Machine-learning estimates, not calculations

Crystal, Method, Remark, Work of separation [J/m2]
cubic GaAs(110) on tetragonal CaGeN2(001), surrogate r2SCAN+rVV10, -, 1.18
cubic Mo3Si(100) on cubic Pd(111), surrogate r2SCAN+rVV10, -, 4.59
hexagonal LiPd(10-10) on tetragonal ZrS(001), surrogate r2SCAN+rVV10, -, 1.73
P-6m2 WC(10-10) on Fm-3m Fe3Al(100), surrogate r2SCAN+rVV10, -, 6.06
orthorhombic W2C(101) on orthorhombic Mg2SiO4(100), surrogate r2SCAN+rVV10, this method failed a lab check: work of separation, 1.8
Ce(111) bonded to Re-terminated ReB2(0001) (rhenium diboride type), surrogate r2SCAN+rVV10, "this method has passed no lab check, and failed one on pairs that react", 3.95
tetragonal Hf5Te4(110) on tetragonal CuAu(101), surrogate r2SCAN+rVV10, -, 1.57
orthorhombic Cu2GeTe3(121) on hexagonal SrAg5(10-10), surrogate r2SCAN+rVV10, -, 1.65